| Compound | Space group | Functional | Interband contribution to ε_2 at 3 eV |
|---|---|---|---|
| AgZn7Al4 | Amm2 | ML-r2SCAN meta-GGA | 11 |
| intermetallic Mg3Ga4Cu3Au7 | P-42m, no. 111 | ML-r2SCAN meta-GGA | 9 |
| Hf2NbPb | P42/mmc | ML-r2SCAN meta-GGA | 16 |
| MgCoNi2B4W2 | P3m1, no. 156 | ML-r2SCAN meta-GGA | 16 |
| intermetallic Y2Cu2Ni | Cmmm, no. 65 | ML-r2SCAN meta-GGA | 10 |
| InTeS | P3m1, no. 156 | ML-r2SCAN+rVV10 | 7.5 |
| intermetallic Ca3Pt4Al2 | C2/m, no. 12 | ML-r2SCAN meta-GGA | 9 |
| lanthanum platinum boride (La2Pt5B) | I4mm, no. 107 | ML-r2SCAN meta-GGA | 13 |
| titanium iron rhodium selenide (TiFeRhSe) | F-43m, no. 216 | ML-r2SCAN meta-GGA | 20 |
| intermetallic Gd4Ag3Ga2 | P-3m1, no. 164 | ML-r2SCAN meta-GGA | 11 |
| scandium gallium silicide (ScGa11Si) | C2/m, no. 12 | ML-r2SCAN meta-GGA | 14 |
| CeIr2B2Al | I4/mmm, no. 139 | ML-r2SCAN meta-GGA | 14 |
| intermetallic ZrNb2Bi | Cmcm, no. 63 | ML-r2SCAN meta-GGA | 18 |
| intermetallic Ta2Ti3V3Pd2 | P63mc, no. 186 | ML-r2SCAN meta-GGA | 17 |
| Y3Rh2 | Pm | ML-r2SCAN meta-GGA | 14 |
| rubidium manganese fluoride (RbMn2F6) | I41/amd, no. 141 | ML-r2SCAN+U | 0.11 |
| intermetallic Ti6MnIr5 | Cmmm, no. 65 | ML-r2SCAN meta-GGA | 24 |
| intermetallic VMn3Ir4 | Pmmm, no. 47 | ML-r2SCAN meta-GGA | 26 |
| Nb4V2Si3Ru12 | R-3m, no. 166 | ML-r2SCAN meta-GGA | 30 |
| intermetallic Zn3PtCu2Al3 | P-62m, no. 189 | ML-r2SCAN meta-GGA | 14 |
| intermetallic Ag2In2Sc | Cmcm, no. 63 | ML-r2SCAN meta-GGA | 14 |
| lanthanum palladium germanide (La4PdGe) | Pmmn, no. 59 | ML-r2SCAN meta-GGA | 11 |
| intermetallic La6Pd5Sn | Immm, no. 71 | ML-r2SCAN meta-GGA | 10 |
| intermetallic Sc3Ru2RhZn3 | P-62m, no. 189 | ML-r2SCAN meta-GGA | 16 |